Machine-learning estimates, not calculations

- 4H-SiC (space group P63mc), Be on C's site next to Ge on Si's site: estimated HSE06 complex binding energy (energy cost of separating the pair) for n-type limit, E_F = E_c 0.12 eV